Estimates, from a fitted model

# ML-estimated band gap energy [eV]; ML-estimated highest phonon frequency [cm⁻¹]; ML-estimated static dielectric constant; ML-estimated ion-clamped dielectric constant; ML-estimated temperature of fusion [K]
LuIn(CoO3)2 is 1.44, 689, 16.1, 5.6, 1900
Cu2Cd0.98Zn0.02SiS4 is 2.60, 528, 8.9, 6.0, 1300
Ba1.75Sr0.25ZnP2 is 1.22, 293, 19.8, 8.6, 1500
Ge₀.₂Pb₀.₈Se₀.₉S₀.₁ is 0.54, 163, 105, 16.1, 1000
Ge₀.₄SPb₀.₆ is 1.30, 324, 36.3, 10.7, 980
SiC₀.₈₅O₀.₁₅ is 3.03, 906, 10.2, 6.1, 2400
Cs₀.₉₅Rb₀.₀₅Cl is 8.06, 115, 6.9, 2.59, 890
La₃AsS₄.₈O₀.₂Br₂ (Cc) is 2.79, 434, 14.2, 5.5, 1300